Surrogate-model predictions

[surrogate HSE06] tungstenite (WS2) (P6_3/mmc), Cl–Be complex (Cl_S–Be_W): binding energy (positive if they attract) (Be_W(-3) + Cl_S(+1) → Be_W–Cl_S(-2)) = 2.25 eV
[estimated HSE06] InGaZnO4 (P2/m), Si–K complex (Si_Zn–K_In), an ordered alloy: binding energy (positive if they attract) (between neutral defects) = 5.56 eV
[ML-estimated HSE06] GaAs, Fe–Mg complex (Fe_i–Mg_Ga): binding energy (positive if they attract) (Mg_Ga(-1) + Fe_i(0) → Mg_Ga–Fe_i(-1)) = 0.18 eV
[ML-estimated r²SCAN] Ni (Fm-3m), F migration by the vacancy mechanism, fcc, on Ni's site, paired with a vacancy of Ni: migration barrier = 0.92 eV
[ML-HSE06] CaF2 (Fm-3m), Cd on Ca's site next to Li on Ca's site (remark: shallow levels aren't counted): transition level above valence band (0/-1) = 1.69 eV
[ML-HSE06] Si2N2O (Cmc2_1), H–Ca complex (H_i–Ca_Si): binding energy (positive if they attract) (Ca_Si(-2) + H_i(-1) → Ca_Si–H_i(-3)) = -0.82 eV
[surrogate HSE06] rhombohedral LaAlO3 (R-3c), Cl on O's site next to Sr on La's site (remark: shallow levels aren't counted): transition level above valence band (+1/0) = 0.22 eV
[ML-HSE06] ordered Hf0.5Zr0.5O2 (Pc), Mn–Hf complex (Mn_i–Hf_i), an ordered alloy (remark: shallow levels aren't counted): transition level above valence band (+4/+3) = 3.43 eV
[ML-predicted HSE06] AlN, Sc–Na complex (Sc_Al–Na_Al) (remark: shallow levels aren't counted): transition level above valence band (-1/-2) = 1.72 eV
[estimated HSE06] cubic Y2O3 (Ia-3), In–C complex (In_Y–C_O) (remark: shallow levels aren't counted): transition level above valence band (0/-1) = 3.33 eV
[surrogate HSE06] HfO2 (Pca2_1), migration of the C interstitial, polar orthorhombic, q = 0: migration barrier = 1.37 eV
[ML-estimated HSE06] Si, interstitial vanadium atom neighboring C on a lattice site: binding energy (positive if they attract) (Fermi level at mid-gap) = 0.08 eV